Task: estimate the ML-r²SCAN+rVV10 result for MoB2(10-11) covered by PtCoO2(01-12) (remark: this method failed a lab check).
Answer: ideal work of separation (W_sep) 3.02 J m⁻²

Q: What does an ML model of an optimally tuned hybrid with spin-orbit coupling give for disodium disulfide [P6_3/mmc, No. 194]?
A: The predicted bandgap is 3.66 eV.

Task: estimate the ML-r2SCAN meta-GGA result for Mg2Ca5Ba [Immm, No. 71].
Answer: shear modulus μ 8.4 GPa

Q: What does ML-r2SCAN meta-GGA give for Sc3GeRh2 [Pmmm, No. 47]?
A: The free-carrier plasma frequency is 4.19 eV.

Task: estimate the ML-r²SCAN+rVV10 result for HgAg2S2 [P2_1/c, No. 14].
Answer: bulk modulus 52 GPa

Q: What does ML-r2SCAN meta-GGA give for Zn6CdO7 [P6_3, No. 173]?
A: The electronic contribution to the dielectric constant from r2SCAN is 4.64.

Task: estimate the ML-r2SCAN meta-GGA result for a (110) slab of GaNaS2 [Pna2_1, No. 33].
Answer: ionization potential 5.49 eV

Q: What does ML-r2SCAN meta-GGA give for Si4Ni3Rh2Au3 [I-43m]?
A: The predicted bandgap is 0.00 eV.

Task: estimate the ML-r²SCAN with hybrid band edges result for the amorphous Mg0.7Sc0.3O1.15/3C-SiC heterojunction (remark: a learned potential made the glass; this method failed a lab check).
Answer: conduction-band offset ΔEc (insulator relative to the semiconductor) 2.77 eV

Task: estimate the ML-r²SCAN+rVV10 result for K3NbTl4GeO3F10 [Fdd2] (remark: without LO-TO splitting).
Answer: highest phonon wavenumber at q = 0 (without LO–TO splitting) 867 1/cm

Q: What does ML-r²SCAN+rVV10 with HSE06 band edges give for R-3m NaLuS2(10-14) on R3c BiAlO3(11-20)?
A: The valence band discontinuity ΔEv (positive if higher in the film) is 1.51 eV.

Task: estimate the ML-DD-RSH-CAM with spin-orbit coupling result for Al2CuKTe4 [I-4, No. 82].
Answer: predicted bandgap 2.63 eV

Task: estimate the ML-r2SCAN meta-GGA result for Vac(Se)× in In4Ba5Te4Se7 [Imm2, No. 44] (Se-rich).
Answer: E_form 1.95 eV

Q: What does ML-r2SCAN meta-GGA give for Pa2SrN4 [Cmcm, No. 63]?
A: The predicted bandgap is 1.39 eV.

Task: estimate the ML-DD-RSH-CAM result for Li(Zn) in SnZn2SiP4 [I-4, No. 82] (remark: further charges may be stable).
Answer: (0/−1) acceptor level above the valence band 0.02 eV

Task: estimate the ML-r²SCAN+rVV10 with HSE06 band edges result for the TaC(100)/InGaO3(0001) interface (remark: this method failed a lab check).
Answer: Ec − EF at the interface -0.27 eV

Q: What does ML-r²SCAN+rVV10 give for Ce2H4Se [R-3m, No. 166]?
A: The lattice contribution to the thermal conductivity at room temperature (directional average, single isotope per element, r2SCAN + BTE) is 9.1 W/(m·K).

Task: estimate the ML-r2SCAN meta-GGA result for AlFeF6 [Pba2, No. 32].
Answer: electronic contribution to the dielectric constant from r2SCAN 2.40

Q: What does ML-r²SCAN+rVV10 with HSE06 band edges give for Fe(Zn) in Zn3TeSe2 [Cc, No. 9] (remark: further charges may be stable)?
A: The (+1/0) donor level above the valence band is 0.42 eV.

Task: estimate the ML-r2SCAN meta-GGA result for Ir6BeGa4Mg [C2/m].
Answer: bulk modulus 238 GPa

Q: What does ML-r²SCAN+rVV10 give for the (10-11) surface of Na6Li9In5O15 [P-31m]?
A: The ionization potential is 4.27 eV.

Q: What does ML-r²SCAN+rVV10 with HSE06 band edges give for Fr(i) in NdFrS2 [R-3m, No. 166] (remark: further charges may be stable; 4f levels left out)?
A: The (+1/0) donor level above the valence band is 2.89 eV.

Q: What does ML-HSE06+SOC give for InAs/Zn0.375Cd0.625Te on GaAs(001) (remark: this method failed a lab check)?
A: The valence band discontinuity ΔEv (positive if higher in the first layer) is -0.17 eV.

Task: estimate the ML-HSE06 hybrid DFT result for Li on Zn's site in Cd2ZnS3 [Imm2] (remark: further charges may be stable).
Answer: (0/−1) acceptor level above the valence band 0.13 eV

Task: estimate the ML-r²SCAN+rVV10 result for a-In21Ge15Sn3Se61 (remark: a learned potential made the glass).
Answer: Young's modulus 26.9 GPa

Task: estimate the ML-HSE06 hybrid DFT result for Pt(Al) in aluminum nitride [P6_3mc, No. 186] (remark: further charges may be stable).
Answer: (+1/0) donor level above the valence band 1.89 eV

Task: estimate the ML-r²SCAN+rVV10 result for R-3 Zn2SiO4(11-20) on P4/mmm K2PtCl4(201) (remark: this method failed a lab check).
Answer: ideal work of separation (W_sep) 0.55 J m⁻²

Task: estimate the ML-r2SCAN meta-GGA result for a (001) slab of Nb2Zr2C3 [C2/m, No. 12].
Answer: E_vac − EF 3.59 eV

Q: What does ML-HSE06 hybrid DFT give for a (110) slab of Ni2CoGaAl2O12 [P2, No. 3] (from the bulk band edges)?
A: The ionization potential is 8.31 eV.

Task: estimate the ML-HSE06+D3 result for Al2GeTe [I-42d, No. 122] (remark: without LO-TO splitting).
Answer: highest phonon wavenumber at q = 0 (without LO–TO splitting) 394 1/cm

Q: What does ML-r²SCAN+rVV10, without spin-orbit coupling, over all directions give for SnGa2Mg5SeS5 [R3m, No. 160]?
A: The me* is 0.28 m₀.

Task: estimate the ML-PBEsol+SOC result for Y2Sc3Co9W3 [P63/mmc].
Answer: resistivity ρ at 300 K 109 μΩ cm